Nb$_6$AsP$_3$N$_{10}$ [R$\bar{3}$c], (0001) slab by ML-r2SCAN -> work function 5.4 eV
BiTi$_6$S$_{13}$F [R3] by ML-HSE06+D3 -> estimated band gap 1.1 eV
SrNiNpS$_3$ [Cmcm] by ML-r2SCAN -> bulk modulus B$_0$ 63 GPa
MnHfCo [R-3m] by ML-r2SCAN -> estimated band gap 0.0 eV
Pt$_2$PbO$_6$ [P2$_1$/c], (100) slab by ML-r2SCAN -> specific surface energy 1.2 J m-2
Fe$_5$Rh$_9$NiIn$_5$ [Pm] by ML-r2SCAN -> formation enthalpy -0.3 eV/atom
Sc3CoC4 on 3C-SiC(110) by ML-r2SCAN with HSE06 band edges (remark: this method failed a lab check) -> electron injection barrier 0.5 eV
Cu2MnGa [Fm-3m], (111) surface by ML-r2SCAN -> work function 4.2 eV
BaHAsO4·H2O [Pbca] by ML-r2SCAN -> ε$_∞$ 2.7
boron nitride (0001) [P6$_3$/mmc]/Cu$_2$HgSiTe$_4$(001) [I$\bar{4}$2m] heterointerface by ML-r2SCAN+rVV10 with HSE06 band edges -> E$_v$(film) - E$_v$(substrate) -2.3 eV
lead fluoride (110) [Fm$\bar{3}$m] on a Nb$_3$Pt(111) [Pm$\bar{3}$n] substrate by ML-r2SCAN+rVV10 (remark: this method failed a lab check) -> W$_{sep}$ 2.3 J m-2
zirconia/CrRu interface by ML-r2SCAN (remark: a learned potential made the glass) -> unrelaxed work of adhesion 2.7 J m-2